Estimates for ideal, clean interfaces

At the ML-estimated r2SCAN+rVV10 level, Pm-3m SmRh(110) on Pnma LaLuO3(100) (remark: this method failed a lab check: work of separation) shows a work of separation of 1.8 J/m2.